Estimates, from a fitted model

ML-estimated Debye temperature [kelvin]
Zr0.96Y0.04Ni2Al5 556
CeTaGe3 275
Ba0.89Ir4P6.36Sb5.64 320
Ta0.79Fe1.21P 449
K2PrNi4Te2Se5 205
TlCrTe2 160
CaCo2B2C 557
LuFe4Co8 392